# Learned estimates of DFT results (not first-principles results)

[ML-r2SCAN+rVV10 with HSE06 band edges] SiSeS in Cmmm, orthorhombic, substitutional F impurity at the Se site (F_{Se}) (remark: further charges may be stable): transition level above valence band (+1/0) = 1.19 eV
[ML-r2SCAN+rVV10 with HSE06 band edges] InGeS3 in R-3, rhombohedral, substitutional F impurity at the S site (F_{S}) (remark: further charges may be stable): transition level above valence band (+1/0) = 1.68 eV
[ML-HSE] AgVO3 in Cm, Tm on Ag's site (remark: further charges may be stable; 4f levels left out): transition level above valence band (+1/0) = 2.29 eV
[ML-HSE] Ba2ZnBiSb in Cmc21, orthorhombic, substitutional Ge impurity at the Sb site (Ge_{Sb}) (remark: further charges may be stable): transition level above valence band (+1/0) = 0.01 eV
[ML-HSE] potassium magnesium fluoride (KMgF3) in Pm-3m, cubic, F self-interstitial (F_{i}) (remark: further charges may be stable): transition level above valence band (+1/0) = 0.68 eV
[ML-r2SCAN with HSE06 band edges] LaCuO2 in R-3m, Mg on Cu's site (remark: further charges may be stable): transition level above valence band (+1/0) = 2.63 eV
[ML-HSE] InAsSe3 in C2/m, monoclinic, substitutional Co impurity at the In site (Co_{In}) (remark: further charges may be stable): transition level above valence band (+1/0) = 0.01 eV
[ML-HSE] Ga7BN8 in Cm, B on Ga's site (remark: further charges may be stable): transition level above valence band (+1/0) = 0.22 eV